Machine-learning estimates for possibly hypothetical materials (not calculations)

With ML-r2SCAN meta-GGA, we obtain for CaHfV2O8 (I-4m2) a strongest infrared line of 766 cm-1.